Source of all values: a machine-learned model estimating the named method's output, not calculations or measurements. Some random noise has been added.

Modelling NiAl(110) on VSi2(11-21) (C40 structure) with chromium at an areal density of 7.6 nm^-2 where the two meet (remark: this method has passed no lab check, and failed one on pairs that react) with ML-predicted r2SCAN+rVV10, one finds that the work of separation (relaxed separated slabs minus the joined interface, per unit area, with the impurity on its preferred side) is about 3.4 J m⁻².
For In(101) on NiSi(011) (MnP structure) with nitrogen at a dose of 1.2e15 cm^-2 where the two meet (remark: this method has passed no lab check, and failed one on pairs that react), the relaxed adhesion energy (work per area to split the interface, minimized over which surface keeps the impurity) expected from ML-predicted r2SCAN+rVV10 is about 0.97 J m⁻².
The ML-predicted r2SCAN meta-GGA result for the relaxed separation energy per unit area of an interface holding 10.4 atoms of boron per square nanometre between TiN(001) and LaPO4(010) (monazite structure) (remark: not checked against measurements) is 0.38 J m⁻².
ML-predicted r2SCAN+rVV10 puts the relaxed separation energy per unit area for a film of Nb(110) on Ti2N(111) (anti-rutile structure) with 1/4 ML of zirconium at the interface (remark: this method has passed no lab check, and failed one on pairs that react) at about 3.02 J m⁻².
Density functional theory with ML-predicted r2SCAN+rVV10 puts the work of separation after relaxation for a film of Li(110) on ZnO(10-10) (wurtzite structure) with phosphorus at 9.0 atoms per nm² at the interface (remark: this method failed a lab check: a work of adhesion's change between two substrates) at 1.45 J m⁻².
With the ML-predicted r2SCAN+rVV10 functional, the film-substrate work of separation (including relaxation, with the impurity remaining on the surface where it is more stable) for the Nb(110)/MgO(001) (rock salt structure) stack with an amount of boron equivalent to 0.89 ML between the layers (remark: this method failed a lab check: a work of adhesion's change between two substrates) works out to 1.1 J m⁻².
Applied to a layer of Pd(111) on a substrate of MoB2(10-14) (rhombohedral MoB2 structure) with an amount of oxygen equivalent to 0.75 ML sandwiched between them (remark: this method has passed no lab check, and failed one on pairs that react), ML-predicted r2SCAN+rVV10 gives the work of separation after relaxation as 1.29 J m⁻².
The ML-predicted r2SCAN+rVV10 value of the relaxed separation work (lower of the values for leaving the impurity on the film or on the substrate) for WSi2(110) (molybdenum disilicide structure) covered first with sulfur at a coverage of 1.58 ML and then with Pb(001) (remark: this method has passed no lab check, and failed one on pairs that react) is about 1.11 J m⁻².
If you need the separation energy per unit area (after relaxation, impurity kept on the side that minimizes the energy) for In(101)/RuO2(110) (rutile structure) with carbon at a dose of 4.1e14 cm^-2 between film and substrate (remark: this method has passed no lab check, and failed one on pairs that react), ML-predicted r2SCAN+rVV10 gives 1.2 J m⁻².
Going by ML-predicted r2SCAN+rVV10, the work of adhesion (energy per area to part the interface into relaxed surfaces, leaving the impurity where the energy is lower) for an interface holding 3/4 ML of sulfur between Na(110) and Al2O3(0001) (corundum structure) (remark: this method failed a lab check: a work of adhesion's change between two substrates) should be about 1.54 J m⁻².
We report the ML-predicted r2SCAN+rVV10 relaxed separation energy per unit area for NiAl(110) on B-terminated ZrB2(0001) (aluminium diboride structure) with 4.6 atoms/nm² of carbon between them (remark: this method has passed no lab check, and failed one on pairs that react) as 3.3 J m⁻².
Result for Pd(001)/O-terminated PtCoO2(0001) (delafossite structure) with 8.5 sulfur atoms per square nanometre between film and substrate (remark: not checked against measurements), ML-predicted r2SCAN meta-GGA level, work of separation after relaxation: about 0.1 J m⁻².
System: Cd(0001) bonded to CaO(110) (rock salt structure) with 4.4 atoms/nm² of chlorine in between (remark: this method failed a lab check: a work of adhesion's change between two substrates); functional: ML-predicted r2SCAN+rVV10; relaxed work of separation: 1.6 J m⁻².
When Mg(0001)/Hf-terminated SrHfO3(101) (orthorhombic perovskite structure) with 9.8e14 atoms/cm² of chromium between film and substrate (remark: this method failed a lab check: a work of adhesion's change between two substrates) is treated with ML-predicted r2SCAN+rVV10, the relaxed interfacial work of separation is about 1.41 J m⁻².
Based on ML-predicted r2SCAN+rVV10, the interfacial work of separation (both surfaces relaxed, impurity retained by the one that binds it more strongly) for Sn(100) on Li3PO4(110) (lithiophosphate structure) with chlorine at a dose of 1.2e15 cm^-2 between them (remark: this method failed a lab check: a work of adhesion's change between two substrates) is estimated at 0.3 J m⁻².
The table lists the ML-predicted r2SCAN+rVV10 relaxed film-substrate work of separation for Pb(111) on Ti-terminated Ti5Si3(10-11) (Mn5Si3 structure) with 0.50 ML of fluorine trapped beneath the film (remark: this method has passed no lab check, and failed one on pairs that react) as 0.79 J m⁻².
For W2B(101) (CuAl2 structure) coated with Sb(0001), with fluorine at a dose of 1.2e15 cm^-2 at the boundary (remark: this method has passed no lab check, and failed one on pairs that react), the ML-predicted r2SCAN+rVV10 work of separation is 0.3 J m⁻².
ML-predicted r2SCAN meta-GGA puts the relaxed separation work (lower of the values for leaving the impurity on the film or on the substrate) for the Sn(100)/AlF3(01-12) (rhombohedral trifluoride structure) junction incorporating 7.3e14 manganese atoms per square centimetre (remark: not checked against measurements) at 0.3 J m⁻².
